Surrogate-model predictions

formula  space group  case  method  result
monoclinic HfO2  -  Te in place of one O atom next to a Cu interstitial  ML-estimated HSE06  binding energy at E_F = mid-gap 0.76 eV
zinc-blende BN  -  first-neighbour pair formed by the Mg-on-B substitution and the Mo_B substitutional defect  surrogate HSE06  binding energy (positive if they attract) (between neutral defects) 4.34 eV
4H-SiC  -  nearest-neighbour configuration of Zn on the Si sublattice and the N interstitial  surrogate HSE06  binding energy (positive if they attract) (Fermi level at the valence band's top) 1.78 eV
diamond cubic Si  Fd-3m  interstitial Si paired with one Ni atom in an interstitial position at nearest-neighbour distance  surrogate HSE06  binding energy in the neutral charge state 0.79 eV
diamond-cubic Ge  Fd-3m  nearest-neighbor pair of Si substituting for Ge and a Ba atom occupying a Ge site  ML-estimated HSE06  defect-pair binding energy for Ba_Ge(+2) + Si_Ge(0) → Ba_Ge–Si_Ge(+2) 0.27 eV
alpha-quartz SiO2  -  nearest-neighbor pair of a Cu interstitial and a Mg_Si substitution  surrogate HSE06  binding energy of the pair in charge state -1 2.9 eV
beta-Ga2O3  -  1NN complex of As substituting for Ga with substitutional Cl on the O site  estimated HSE06  neutral complex dissociation energy 0.22 eV
C  Fd-3m  Cd on C's site next to W on C's site  surrogate HSE06  binding energy of the pair in charge state +1 4.79 eV
α-Al2O3  -  complex of an interstitial Cl atom and an interstitial vanadium atom  ML-DFT-HSE06  complex binding energy (Cl_i′ + vanadium_i× ⇌ (Cl_i–vanadium_i)′, positive = bound) 0.95 eV
zinc-blende CdTe  -  empty Cd lattice site adjacent to one Be atom in an interstitial position  ML-HSE06  binding energy of the neutral pair 3.78 eV
A-La2O3  -  Zn-on-La substitution as a nearest neighbour of the Al_La substitutional defect  ML-predicted HSE06  complex binding energy, Al_La(0) + Zn_La(0) → Al_La–Zn_La(0) 0.33 eV
alpha-quartz GeO2  P3121  substitutional S on the O sublattice next to Y in place of one Ge atom  ML-estimated HSE06  binding energy (positive if they attract) (S_O(+1) + Y_Ge(0) → S_O–Y_Ge(+1)) 2.37 eV
C-type Y2O3  -  interstitial N immediately neighbouring a single Cl atom replacing O  estimated HSE06  binding energy (attraction positive) for Cl_O(+1) + N_i(-3) → Cl_O–N_i(-2) 1.52 eV
monoclinic ZrO2  -  extra C atom between lattice sites and interstitial Cr on neighbouring sites  ML-predicted HSE06  binding energy (positive if they attract) (C_i(+4) + Cr_i(+3) → C_i–Cr_i(+7)) -1.7 eV
zinc-blende GaAs  -  Zr occupying one Ga site directly beside the S-on-As substitution  surrogate HSE06  reaction energy gain for S_As(+1) + Zr_Ga(+1) + 2 e⁻ → S_As–Zr_Ga(0) 0.33 eV
bixbyite In2O3  -  nearest-neighbor pair of As at an O site and Al substituting for In  ML-HSE06  pair binding energy at total charge -1 0.31 eV
zinc-blende InP  -  nearest-neighbour pair of an interstitial K atom and Mg at a site normally held by In  ML-estimated HSE06  equilibrium binding energy at mid-gap 0.42 eV
zinc-blende ZnTe  -  N_Te-Sr_Zn complex  estimated HSE06  binding energy (positive if they attract) (N_Te(-1) + Sr_Zn(0) → N_Te–Sr_Zn(-1)) 0.62 eV
rutile TiO2  P42/mnm  nearest-neighbour configuration of Ga substituting for Ti and As on the Ti sublattice  ML-HSE06  energy lowering upon pairing, As_Ti(+1) + Ga_Ti(-1) → As_Ti–Ga_Ti(0) 0.13 eV
wurtzite GaN  -  substitutional K on the Ga site next to one In atom in place of a host Ga atom  ML-predicted HSE06  binding energy when E_F lies at mid-gap -0.06 eV
zinc-blende ZnS  -  single P atom replacing Zn and an extra Na atom between lattice sites on neighbouring sites  ML-estimated HSE06  energy released by the reaction P_Zn(-1) + Na_i(+1) → P_Zn–Na_i(0) 0.89 eV
β-Si3N4  -  Be on Si's site next to Fe on Si's site  surrogate HSE06  binding energy of the pair in charge state -4 -1.91 eV
SiGe, ordered as zinc blende (the real alloy is random)  -  nearest-neighbour configuration of P occupying one Si site and S at a site normally held by Si  ML-estimated HSE06  energy lowering upon pairing, P_Si(+1) + S_Si(0) + e⁻ → P_Si–S_Si(0) 0.35 eV
InGaZnO4  P2/m  Ca in place of one In atom paired with Re in place of one Ga atom, an ordered alloy  ML-predicted HSE06  energy lowering upon pairing, Ca_In(-1) + Re_Ga(+2) → Ca_In–Re_Ga(+1) 0.7 eV
zircon (ZrSiO4)  -  complex of a Ga_Zr substitution and a N atom occupying an O site  surrogate HSE06  binding energy (positive if they attract) (Ga_Zr(-1) + N_O(+1) → Ga_Zr–N_O(0)) 1.09 eV
fluorite CeO2  -  nearest-neighbor pair of substitutional N on the O sublattice and Ge replacing a Ce atom  surrogate HSE06  energy released by the reaction Ge_Ce(0) + N_O(+4) → Ge_Ce–N_O(+4) 1.59 eV
HfZrO4  Pc  extra, interstitial N atom beside a Fe_Hf substitution, an ordered alloy  surrogate HSE06  binding energy of the pair in charge state -4 -0.05 eV
molybdenite (MoS2)  P63/mmc  Ga on the Mo sublattice as a nearest neighbour of the P_Mo substitutional defect  surrogate HSE06  binding energy in the neutral charge state 0.51 eV
wurtzite AlN  -  S_N-Se_N pair  ML-predicted HSE06  binding energy (positive if they attract) (S_N(0) + Se_N(+1) → S_N–Se_N(+1)) 0.04 eV
cubic ZnSe  -  lithium on the zinc site next to zirconium on the zinc site  ML-estimated HSE06  fixed-charge binding energy for Li_Zn(-1) + Zr_Zn(+2) → Li_Zn–Zr_Zn(+1) 0.79 eV
CuAu-I ordered InGaAs2  P-4m2  Ge_Ga-Cu_i pair, an ordered alloy  ML-predicted HSE06  binding energy associated with Ge_Ga(+1) + Cu_i(+1) → Ge_Ga–Cu_i(+2) -0.31 eV
wurtzite ZnO  -  Al on Zn's site next to Ga on O's site  surrogate HSE06  binding energy (positive if they attract) (Al_Zn(+1) + Ga_O(-1) → Al_Zn–Ga_O(0)) 0.75 eV